OsTe2 [Pnma], (001) facet, from the bulk band edges by ML-HSE => VBM depth below vacuum 4.84 eV
SrMoO4 [I41/a], (110) facet, from the bulk band edges by ML-HSE => VBM depth below vacuum 8.36 eV
Sr3Cd2As2Se2 [R-3m], (10-11) surface, from the bulk band edges by ML-HSE => VBM depth below vacuum 3.97 eV
ScPN4·2H2O [P21/c], (010) surface, from the bulk band edges by ML-r²SCAN => VBM depth below vacuum 6.23 eV
SrCaTeSe [Pmmn], (011) facet, from the bulk band edges by ML-r²SCAN+rVV10 => VBM depth below vacuum 4.77 eV
TlPrTe2 [R-3m], (02-21) facet, from the bulk band edges by ML-HSE (remark: 4f levels left out) => VBM depth below vacuum 4.26 eV
RaNiO3 [P63/mmc], (0001) surface, from the bulk band edges by ML-r²SCAN => VBM depth below vacuum 4.65 eV
Y2TiO5 [Cmc21], (110) facet, from the bulk band edges by ML-HSE => VBM depth below vacuum 6.85 eV
Sc3MnAlSe7 [P63], (12-30) facet, from the bulk band edges by ML-r²SCAN => VBM depth below vacuum 5.75 eV
Mg2SiO4 [I4/mmm], (110) facet, from the bulk band edges by ML-HSE => VBM depth below vacuum 7.57 eV
C14H18CuIN4S2 [C2/c], (001) facet, from the bulk band edges by ML-HSE => VBM depth below vacuum 5.06 eV
Tl2CdGeS4 [Pna21], (210) facet, from the bulk band edges by ML-HSE => VBM depth below vacuum 5.80 eV